Estimates from a network trained on simulations for known or invented materials

Compound	Symmetry	Theory	C66 [GPa]
Y4Ca3	I4/mmm	ML-r2SCAN meta-GGA	11.9